These calculated values have been blurred a little, so none is exact.

The energy of segregation per defect obtained with approximate LDA (VASP, on a learned potential's structure, mesh ang: 32) for the S-doped Rh Σ27(115) grain boundary (open substitutional site) is -0.58 eV.
For a Σ5(310) grain boundary in Mo with its tight atom taken out, we find the approximate r2SCAN energy of segregation per defect to be -2.73 eV.
System: a Σ7(123) grain boundary in Ir with S for its tight atom; functional: approximate r2SCAN (Ansatz, on a learned potential's structure, mesh ang: 32); energy of segregation per defect: about -0.23 eV.
For a (11-22) grain boundary in ruthenium with oxygen occupying interstitial position 1, the energy of segregation per defect expected from approximate r2SCAN is about -0.37 eV.
Entry for the Ir Σ9(114) GB with P and H interstitials at sites 1 and 3, respectively: approximate r2SCAN energy of segregation per defect = -1.5 eV.
Q: What is the approximate r2SCAN (VASP, on a learned potential's structure, cutoff ev: 450, mesh ang: 32, semicore: True) energy of segregation per defect for a Σ27(115) rhodium grain boundary with phosphorus occupying interstice 1? A: about -1.7 eV.
What does approximate r2SCAN (Ansatz, on a learned potential's structure, mesh ang: 32) give for the energy of segregation per defect of the W Σ17(530) grain boundary (structure II) co-doped with interstitial B (site 1) and interstitial C (site 2)? about -3.4 eV.
Using approximate r2SCAN, we find that the energy of segregation per defect for Co Σ11(113) GB + S_Co at the loose site is -0.6 eV.
As for a Σ7(123) copper grain boundary containing an interstitial oxygen impurity at site 2, the energy of segregation per defect with approximate r2SCAN (VASP, on a learned potential's structure, cutoff ev: 450, mesh ang: 32) comes out at about -0.67 eV.
The approximate r2SCAN prediction for the energy of segregation per defect of a Σ7(123) molybdenum grain boundary with phosphorus in interstice 1 and chlorine replacing the host atom at the spacious site is about -1.87 eV.
The approximate r2SCAN prediction for the energy of segregation per defect of a Σ3 twist (110) grain boundary in Cu, second form, with its roomy atom taken out and its tight atom taken out, in a 3-fold cell is about -0.35 eV.
The approximate LDA (VASP, on a learned potential's structure) functional places the energy of segregation per defect for a Σ7(123) tungsten grain boundary containing an interstitial fluorine impurity at site 1 at -3.37 eV.
Approximate r2SCAN (VASP, on a learned potential's structure, cutoff ev: 450, mesh ang: 32) energy of segregation per defect for a Σ19(331) grain boundary in Ir with P in hole 1: -2.16 eV.
If approximate r2SCAN (Ansatz, on a learned potential's structure, grain ang: 16, mesh ang: 50, relaxed ang: 10) is used for a (10-12) grain boundary in Ru with a vacancy at the expanded site, the resulting energy of segregation per defect is about -0.46 eV.
Q: What is the approximate r2SCAN (VASP, on a learned potential's structure, cutoff ev: 450, mesh ang: 32, semicore: True) energy of segregation per defect for a (11-22) grain boundary in ruthenium with carbon occupying interstitial position 3? A: about -0.16 eV.
At the approximate r2SCAN (Ansatz, on a learned potential's structure, mesh ang: 32) level, the energy of segregation per defect for the Mo Σ11(113) grain boundary with C at interstitial site 1 is -2.8 eV.
Approximate r2SCAN predicts the energy of segregation per defect for a Σ = 3 (111) boundary in copper with carbon occupying interstice 1 (5-fold cell) to be about -0.50 eV.
